Properties predicted by machine learning for materials that may not exist

Within ML-r2SCAN+rVV10 with HSE06 band edges, substitutional calcium on the indium site (CaIn) in monoclinic LaInGeS4 (P2_1, #4) (growth conditions most conducive to defect formation) (remark: further charges may be stable) is found to have a midgap formation energy of 0.83 eV.
Interstitial P in AgIn3As2Te2 (P-4m2) was studied in an ML model of the study of a defect (r2SCAN+rVV10, against HSE06's band edges) (remark: further charges may be stable), where its energy of formation of the defect with the Fermi energy at the gap centre, in the growth limit that favours it equals 2.48 eV.
Within ML-r2SCAN+rVV10 with HSE06 band edges, an interstitial hydrogen atom (H_i) in orthorhombic ZnCd2Se2S (Cmc2_1, #36) (growth conditions most conducive to defect formation) (remark: further charges may be stable) is found to have a midgap formation energy of 1.45 eV.
An interstitial hydrogen atom (H_i) in orthorhombic Mg2GaPN4 (Pmn2_1, #31) was studied in an ML model of the study of a defect (r2SCAN, against HSE06's band edges) (remark: further charges may be stable), where its energy of formation of the defect with the Fermi energy at the gap centre, in the growth limit that favours it equals 1.51 eV.
Substitutional nitrogen on the arsenic site (NAs) in tetragonal ScAsS4 (I4_1/a, #88) (growth conditions most conducive to defect formation) was studied in ML-r2SCAN with HSE06 band edges (remark: further charges may be stable), where its midgap formation energy equals 2.55 eV.
Within ML-r2SCAN+rVV10 with HSE06 band edges, Li on Mg's site in Mg2BrCl3 (R-3m) (in the growth that favours it most) (remark: further charges may be stable) is found to have a midgap formation energy of 0.21 eV.
Substitutional manganese on the silicon site (MnSi) in trigonal SiS2 (P-3m1, #164) was studied in an ML model of the study of a defect (r2SCAN+rVV10, against HSE06's band edges) (remark: further charges may be stable), where its energy of formation of the defect with the Fermi energy at the gap centre, in the growth limit that favours it equals 0.00 eV.
A vacancy on the calcium sublattice (VCa) in trigonal CaAlAtO6 (P-31c, #163) (growth conditions most conducive to defect formation) was studied in ML-r2SCAN with HSE06 band edges (remark: further charges may be stable), where its midgap formation energy equals 4.52 eV.
Within ML-r2SCAN with HSE06 band edges, a vacancy on the tin sublattice (VSn) in tetragonal Sc2Sn(BO3)2F2 (I4_1/amd, #141) (growth conditions most conducive to defect formation) (remark: further charges may be stable) is found to have a midgap formation energy of 1.62 eV.
Within ML-r2SCAN with HSE06 band edges, barium on the lithium site (BaLi) in monoclinic LiBa2AsO (P2_1/m, #11) (growth conditions most conducive to defect formation) (remark: further charges may be stable) is found to have a midgap formation energy of 1.20 eV.
Within an ML model of the study of a defect (r2SCAN+rVV10, against HSE06's band edges), an interstitial scandium atom (Sc_i) in cubic InGa7Sb8 (F-43m, #216) (remark: further charges may be stable) is found to have an energy of formation of the defect with the Fermi energy at the gap centre, in the growth limit that favours it of 2.30 eV.
Al vacancy in Al17O21P3 (P1) (in the growth that favours it most) was studied in ML-r2SCAN with HSE06 band edges (remark: further charges may be stable), where its midgap formation energy equals 3.16 eV.
Substitutional chlorine on the selenium site (ClSe) in tetragonal Zn2TeSe (P-4m2, #115) (growth conditions most conducive to defect formation) was studied in ML-r2SCAN+rVV10 with HSE06 band edges (remark: further charges may be stable), where its midgap formation energy equals 0.59 eV.
Within an ML model of the study of a defect (r2SCAN+rVV10, against HSE06's band edges), substitutional europium on the silver site (EuAg) in orthorhombic SrLaAgTe3 (Pnma, #62) (remark: further charges may be stable) is found to have an energy of formation of the defect with the Fermi energy at the gap centre, in the growth limit that favours it of 1.98 eV.
Lithium on the zirconium site (LiZr) in orthorhombic LiZr2N3 (Immm, #71) (growth conditions most conducive to defect formation) was studied in ML-r2SCAN with HSE06 band edges (remark: further charges may be stable), where its midgap formation energy equals 2.98 eV.
Within ML-r2SCAN+rVV10 with HSE06 band edges, substitutional oxygen on the phosphorus site (OP) in monoclinic CdSnSbP (Cc, #9) (growth conditions most conducive to defect formation) (remark: further charges may be stable) is found to have a midgap formation energy of 1.93 eV.
Within an ML model of the study of a defect (r2SCAN+rVV10, against HSE06's band edges), substitutional antimony on the tellurium site (SbTe) in tetragonal ZnCdTe2 (I-42d, #122) (remark: further charges may be stable) is found to have an energy of formation of the defect with the Fermi energy at the gap centre, in the growth limit that favours it of 0.48 eV.
Substitutional cerium on the yttrium site (CeY) in orthorhombic Y2Mo3O12 (Pba2, #32) (growth conditions most conducive to defect formation) was studied in ML-r2SCAN with HSE06 band edges (remark: further charges may be stable), where its midgap formation energy equals 0.02 eV.
Within ML-r2SCAN with HSE06 band edges, Mg vacancy in MgSiO3 (P1) (in the growth that favours it most) (remark: further charges may be stable) is found to have a midgap formation energy of 1.54 eV.
Within ML-r2SCAN with HSE06 band edges, substitutional nitrogen on the oxygen site (NO) in tetragonal YZnAsO (P4/nmm, #129) (growth conditions most conducive to defect formation) (remark: further charges may be stable) is found to have a midgap formation energy of 0.15 eV.
Within ML-r2SCAN with HSE06 band edges, substitutional silicon on the barium site (SiBa) in orthorhombic Ba7Zn7Te23MoPt7 (Cmc2_1, #36) (growth conditions most conducive to defect formation) (remark: further charges may be stable) is found to have a midgap formation energy of 1.84 eV.
Substitutional lanthanum on the yttrium site (LaY) in monoclinic Y2OS2 (P2_1/c, #14) (growth conditions most conducive to defect formation) was studied in ML-r2SCAN with HSE06 band edges (remark: further charges may be stable), where its midgap formation energy equals 0.34 eV.
F on Se's site in MoSe2 (R3m) (in the growth that favours it most) was studied in ML-r2SCAN+rVV10 with HSE06 band edges (remark: further charges may be stable), where its midgap formation energy equals 1.45 eV.
N on Te's site in AgCuZnSnTe4 (I-4) (in the growth that favours it most) was studied in ML-r2SCAN+rVV10 with HSE06 band edges (remark: further charges may be stable), where its midgap formation energy equals 3.09 eV.